# Learned estimates of DFT results for known or invented materials (not calculations)

Sc6MoO12 [R-3] / ML-r2SCAN, quasi-harmonic to first order / αV/3 at 300 K (r2SCAN) 8 10⁻⁶/K